Rough figures, taken from calculations and perturbed at random

The La_Hf–N_O pair in hafnium oxide (Pca2₁) was studied in approximate hybrid DFT (HSE06), where its binding energy Eb (positive = bound) for La_Hf⁻ + N_O⁺ ⇌ (La_Hf–N_O)⁰ equals 0.47 eV. Within approximate hybrid DFT (HSE06), the Sc_Hf–W_Hf pair in ordered Hf₀.₅Zr₀.₅O₂ (Pc) (alloy with ordered site occupancy) (remark: some electrons of Sc_Hf–W_Hf(-5) may be the host's own; some electrons of W_Hf(-6) may be the host's own; W_Hf(-6) may not be converged; the host may rearrange around W_Hf(-6)) is found to have a binding energy Eb (positive = bound) for Fermi energy at the conduction band edge of -0.2 eV. The In_Si–Siᵢ pair in diamond cubic silicon (Fd-3m) was studied in approximate hybrid DFT (HSE06), where its binding energy Eb (positive = bound) for neutral defects equals 0.81 eV. Within approximate hybrid DFT (HSE06), B on C's site next to Be on Si's site in 4H-SiC (P63mc) (remark: B_C–Be_Si can rearrange into a lower defect) is found to have a binding energy Eb (positive = bound) for B_C⁻ + Be_Si⁻ ⇌ (B_C–Be_Si)²⁻ of 0.5 eV. Be on Ga's site next to Cl on O's site in beta-Ga2O3 (C2/m) was studied in approximate hybrid DFT (HSE06), where its binding energy Eb (positive = bound) for neutral defects equals 4.05 eV.